Estimated by a model fitted to DFT

- Co2FeAl(110) [Fm-3m] covered by Ti3InN(110) [Pm-3m]: ML-predicted r²SCAN+rVV10 W_sep 4.59 J/m^2
- RbIO3(11-20) [R3m] covered by Ga2O3(0001) [R-3c]: ML-predicted r²SCAN+rVV10 W_sep 0.81 J/m^2